Rough figures, taken from calculations and perturbed at random.

Turning to a vacant germanium site complexed with a hafnium-for-germanium substitution (Va_Ge–Hf_Ge) in α-quartz germanium dioxide (remark: the host may rearrange around Hf_Ge–v_Ge(+2); the host may rearrange around Hf_Ge–v_Ge(+1); a lower state of Hf_Ge–v_Ge(+2) may be missing), the approximate PBE0 transition level ε(+/2+) measured from the VBM amounts to about 0.7 eV.
At the approximate r²SCAN level, the transition level ε(0/+) measured from the VBM for a silicon-for-gallium substitution complexed with a nitrogen-for-oxygen substitution (Si_Ga–N_O) in IGZO (P2/m, modeled as an ordered alloy) is 0.21 eV.
For reference, the approximate HSE06 transition level ε(+/2+) measured from the VBM for a titanium-for-magnesium substitution complexed with a fluorine-for-oxygen substitution (Ti_Mg–F_O) in rock-salt magnesium oxide is 4.04 eV.
Approximate HSE06 puts the transition level ε(0/+) measured from the VBM for a vacant phosphorus site complexed with a vacant gallium site (Va_P–Va_Ga) in zinc-blende gallium phosphide (F-43m) at 0.1 eV.
Result for the oxygen self-interstitial complexed with a hydrogen interstitial (O_i–H_i) in IGZO (P2/m, modeled as an ordered alloy), approximate HSE06 level, transition level ε(-/+) measured from the VBM: 2.58 eV.
The approximate r²SCAN result for the transition level ε(-/0) measured from the VBM of C on S's site in 2H-WS2 (P63/mmc) is 0.19 eV.
What does approximate r²SCAN give for the transition level ε(-/0) measured from the VBM of Al on Ge's site next to Ga on Ge's site in rutile GeO2 (P42/mnm)? -0.45 eV.
Approximate r²SCAN puts the transition level ε(0/+) measured from the VBM for C on N's site next to C on Si's site in beta-Si3N4 (P63/m) at -0.2 eV.
The transition level ε(0/+) measured from the VBM obtained with approximate HSE06 for Hf on Al's site next to Zn on Al's site in wurtzite AlN (P63mc) is about 0.91 eV.
In the case of a beryllium-for-aluminum substitution (Be_Al) in corundum (alumina), the transition level ε(0/+) measured from the VBM from approximate r²SCAN is 0.4 eV.
The value we adopt for the approximate r²SCAN transition level ε(+/2+) measured from the VBM of a vacant yttrium site complexed with a silicon-for-yttrium substitution (Va_Y–Si_Y) in C-type yttrium oxide (remark: Si_Y–v_Y(+2) can rearrange into a lower defect; the host may rearrange around Si_Y–v_Y(+2); a lower state of Si_Y–v_Y(+2) may be missing; the host may rearrange around Si_Y–v_Y(+1)) is -0.10 eV.
For the transition level ε(-/0) measured from the VBM for a magnesium-for-hafnium substitution complexed with a gallium-for-hafnium substitution (Mg_Hf–Ga_Hf) in HZO (Pc, modeled as an ordered alloy) (remark: the host may rearrange around Ga_Hf–Mg_Hf(0); the host may rearrange around Ga_Hf–Mg_Hf(-1)), the approximate r²SCAN value is about 0.7 eV.
The approximate HSE06 transition level ε(2-/+) measured from the VBM for W on Hf's site next to a vacancy of Hf in monoclinic HfO2 (P21/c) (remark: the host may rearrange around W_Hf–v_Hf(+1); W_Hf–v_Hf can rearrange into a lower defect) is 1.5 eV.
Going by approximate r²SCAN, the transition level ε(2-/-) measured from the VBM for a hydrogen interstitial complexed with a substitutional platinum dopant (H_i–Pt_Si) in diamond cubic silicon (remark: at or just beyond a band edge in HSE06) should be 1.35 eV.
With exchange and correlation described by approximate PBE0, the transition level ε(0/+) measured from the VBM for Hf on Si's site next to Sn on Si's site in α-quartz SiO2 (P3221) is 1.34 eV.
What does approximate r²SCAN give for the transition level ε(-/+) measured from the VBM of a tin-for-aluminum substitution (Sn_Al) in 2H-aluminum nitride? about 3.74 eV.
The approximate r²SCAN value of the transition level ε(-/+) measured from the VBM for a hafnium-for-silicon substitution complexed with a fluorine-for-oxygen substitution (Hf_Si–F_O) in quartz (silica) (P3221) is about 4.67 eV.
